Surrogate-model predictions

When zinc-blende AlSb(110) on tetragonal FeGa3(101) is calculated with estimated r²SCAN+rVV10, the interface separation energy is 1.83 J m-2.

When Fm-3m Co2MnGe(100) on Cmcm SnSe(010) is calculated with estimated r²SCAN+rVV10 (remark: this method failed a lab check: work of separation), the interface separation energy is 1.92 J m-2.

We ran estimated r²SCAN+rVV10 on tetragonal Hf3Ge2(110) on orthorhombic HfSi(001) and found that its interface separation energy is 3.2 J m-2.

We ran estimated r²SCAN+rVV10 on orthorhombic BiTi8O7(010) on cubic LuMg(111) and found that its interface separation energy is 1.9 J m-2.

We ran estimated r²SCAN+rVV10 on orthorhombic KAuO2(001) on orthorhombic GeSe(100) and found that its interface separation energy is 0.26 J m-2.

We ran estimated r²SCAN+rVV10 on cubic PdCu3(100) on cubic CsAu(100) (remark: this method failed a lab check: work of separation) and found that its interface separation energy is 1.46 J m-2.

When Pm-3m HfRu(110) on Pm-3m LuMg(100) is calculated with estimated r²SCAN+rVV10, the interface separation energy is 3.06 J m-2.

When Fm-3m Co2MnAl(110) on Pm-3m PbTiO3(100) is calculated with estimated r²SCAN+rVV10 (remark: this method failed a lab check: work of separation), the interface separation energy is 2.11 J m-2.

We ran estimated r²SCAN+rVV10 on orthorhombic La4O4Se3(100) on orthorhombic LaAsTe(001) and found that its interface separation energy is 0.72 J m-2.

When bcc Nb(110) on orthorhombic Rb2PtS2(001) is calculated with estimated r²SCAN+rVV10 (remark: this method failed a lab check: work of separation), the interface separation energy is 0.36 J m-2.

We ran estimated r²SCAN+rVV10 on Fm-3m Co(110) on F-43m GaAs(110) (remark: this method failed a lab check: work of separation) and found that its interface separation energy is 2.3 J m-2.

When orthorhombic ScSi(001) on hexagonal BaAgSb(10-12) is calculated with estimated r²SCAN+rVV10 (remark: this method failed a lab check: work of separation), the interface separation energy is 1.27 J m-2.

We ran estimated r²SCAN+rVV10 on fcc Al(110) on cubic ScS(100) and found that its interface separation energy is 0.93 J m-2.

When tetragonal WSi2(001) on orthorhombic RuAs2(101) is calculated with estimated r²SCAN+rVV10 (remark: this method failed a lab check: work of separation), the interface separation energy is 3.16 J m-2.

We ran estimated r²SCAN+rVV10 on Pm-3m YbPd(110) on P42/mnm TaO2(110) and found that its interface separation energy is 2.11 J m-2.

We ran estimated r²SCAN+rVV10 on cubic TiRu(100) on cubic LaSb(100) and found that its interface separation energy is 2.55 J m-2.

We ran estimated r²SCAN+rVV10 on rhombohedral Cs2O(10-14) on cubic ZnAl2O4(100) and found that its interface separation energy is 1.8 J m-2.

When rhombohedral TlErS2(0001) on zircon-type ZrSiO4(100) is calculated with estimated r²SCAN+rVV10, the interface separation energy is 0.24 J m-2.

When Pm-3n Nb3Sn(110) on P63/mmc Nb2AlC(0001) is calculated with estimated r²SCAN+rVV10, the interface separation energy is 4.43 J m-2.

When P21/c MoO2(010) on Pnma NdRhO3(011) is calculated with estimated r²SCAN+rVV10 (remark: this method failed a lab check: work of separation), the interface separation energy is 2.04 J m-2.

When α-V2C(010) on trigonal GaPO4(10-12) is calculated with estimated r²SCAN+rVV10 (remark: this method failed a lab check: work of separation), the interface separation energy is 2.97 J m-2.

We ran estimated r²SCAN+rVV10 on fcc Pd(110) on tetragonal Cu2S(100) (remark: this method failed a lab check: work of separation) and found that its interface separation energy is 1.93 J m-2.

We ran estimated r²SCAN+rVV10 on cubic AcH2(110) on orthorhombic BiTi8O7(010) and found that its interface separation energy is 1.57 J m-2.

We ran estimated r²SCAN+rVV10 on P-3m1 Ag2F(01-11) on P-4m2 AlGaAs2(100) [zincblende (110)] (remark: this method failed a lab check: work of separation) and found that its interface separation energy is 1.47 J m-2.

We ran estimated r²SCAN+rVV10 on orthorhombic YSi(001) on hexagonal Mg(0001) and found that its interface separation energy is 1.43 J m-2.

We ran estimated r²SCAN+rVV10 on hexagonal Ho(10-11) on hexagonal Tm(10-10) and found that its interface separation energy is 2.22 J m-2.

We ran estimated r²SCAN+rVV10 on orthorhombic NbB(001) on hexagonal ScAl3C3(0001) (remark: this method failed a lab check: work of separation) and found that its interface separation energy is 2.25 J m-2.

When cubic BaS(100) on orthorhombic Ba2PdF6(100) is calculated with estimated r²SCAN+rVV10, the interface separation energy is 0.92 J m-2.

We ran estimated r²SCAN+rVV10 on orthorhombic SiS2(010) on orthorhombic Rb2PtS2(001) and found that its interface separation energy is 0.25 J m-2.

When orthorhombic SrCO3(100) on trigonal AlPO4(0001) is calculated with estimated r²SCAN+rVV10, the interface separation energy is 1.37 J m-2.

When Tl(0001) on C(0001) (graphite structure) is calculated with estimated r²SCAN+rVV10 (remark: this method failed its lab check), the work of interfacial separation per unit area is 0.41 J m-2.

We ran estimated r²SCAN+rVV10 on P42/mnm MoO2(101) on Pm-3m Sc3InN(110) and found that its interface separation energy is 3.32 J m-2.